At the ML-DD-r2SCANH with spin-orbit coupling level, Zr3GeO8 (space group P-43m) shows an offset of the lowest direct gap above the band gap computed with DD-r²SCANH of 0.047 eV.

At the ML-DD-r2SCANH with spin-orbit coupling level, Cs2CdF4 (space group Fd-3m) shows an offset of the lowest direct gap above the band gap computed with DD-r²SCANH of 0.092 eV.

According to ML-DD-r2SCANH with spin-orbit coupling, pyrochlore Y₂Pt₂O₇ has an offset of the lowest direct gap above the band gap computed with DD-r²SCANH of 0.233 eV.

At the ML-DD-r2SCANH with spin-orbit coupling level, BiTaO4 (space group Imm2) shows an offset of the lowest direct gap above the band gap computed with DD-r²SCANH of 0.327 eV.

At the ML-DD-r2SCANH with spin-orbit coupling level, Sc₂Hf₃Ir₃Cu₂Sn₂Sb₃ (space group R3m, No. 160) shows an offset of the lowest direct gap above the band gap computed with DD-r²SCANH of 0.365 eV.

At the ML-DD-r2SCANH with spin-orbit coupling level, Li₂CaW₄O₈ (space group P1, No. 1) shows an offset of the lowest direct gap above the band gap computed with DD-r²SCANH of 0.053 eV.

At the ML-DD-r2SCANH with spin-orbit coupling level, YSbS₃ (space group P2₁/m, No. 11) shows an offset of the lowest direct gap above the band gap computed with DD-r²SCANH of 0.280 eV.

At the ML-DD-r2SCANH level, InTiO₃ (space group C2/m, No. 12) shows an offset of the lowest direct gap above the band gap computed with DD-r²SCANH of 0.176 eV.

At the ML-DD-r2SCANH with spin-orbit coupling level, Zn₃Ga₁₆HgP₁₆O₄ (space group P1̄, No. 2) shows an offset of the lowest direct gap above the band gap computed with DD-r²SCANH of 0.018 eV.

According to ML-DD-r2SCANH with spin-orbit coupling, Zn₂SiTe₄ (space group I4̄, No. 82) has an offset of the lowest direct gap above the band gap computed with DD-r²SCANH of 0.297 eV.

At the ML-DD-r2SCANH with spin-orbit coupling level, Tl₂GeO₃ (space group P1̄, No. 2) shows an offset of the lowest direct gap above the band gap computed with DD-r²SCANH of 0.201 eV.

According to ML-DD-r2SCANH, LaYF3 (space group C2/m) has an offset of the lowest direct gap above the band gap computed with DD-r²SCANH of 0.116 eV.